Surrogate-model predictions

Formula, Method, Remark, Work of separation [J m-2]
Cmce Ga(001) on Pm-3m TiRe(110), estimated r2SCAN+rVV10, -, 3.76
Ni (100) [Fm-3m] deposited on LiH (100) [Fm-3m], estimated r2SCAN+rVV10, this method failed a lab check: work of separation, 1.84
P63/mmc Hf(10-11) on Cmcm HfSi2(021), estimated r2SCAN+rVV10, -, 3.68
Ti8Se3 (001) [C2/m] deposited on CdCl2 (0001) [R-3m], estimated r2SCAN+rVV10, this method failed a lab check: work of separation, 1.04
TaSi2 (10-11) [P6422] deposited on HoTl (111) [Pm-3m], estimated r2SCAN+rVV10, -, 2.72
Ag3Sn (001) [Pmmn] deposited on KCl (100) [Fm-3m], estimated r2SCAN+rVV10, this method failed a lab check: work of separation, 0.28
P4/mbm Nb3Si2(100) on Pm-3m CoGa(110), estimated r2SCAN+rVV10, -, 3.35
Co (110) [Fm-3m] deposited on CuAl (10-1) [C2/m], estimated r2SCAN+rVV10, -, 3.81